{"formula": "monoclinic cesium barium zinc bromide CsBaZnBr5", "sg": "C2", "xc": "ML-r2SCAN+rVV10", "electron effective mass [electron masses]": 0.42}
{"formula": "K2SiTe4", "sg": "P21/c", "xc": "ML-r2SCAN+rVV10", "electron effective mass [electron masses]": 1.19}
{"formula": "monoclinic C10H10LiNO3", "sg": "C2", "xc": "ML-r2SCAN", "electron effective mass [electron masses]": 5.8}
{"formula": "CsBiCr2O8", "sg": "P-3", "xc": "ML-r2SCAN", "electron effective mass [electron masses]": 2.76}